Estimated by a model fitted to DFT

Compound, System, Functional, Migration barrier [eV]
3C-SiC, N_C-V_C pair in the -1 charge state, ML-estimated r2SCAN, 3.85